Machine-learning estimates, not calculations

Q: What does estimated r2SCAN+rVV10 give for the AlB2-type YSi2(11-20)/bcc Mo(110) interface?
A: The work of separation is 3.42 J/m².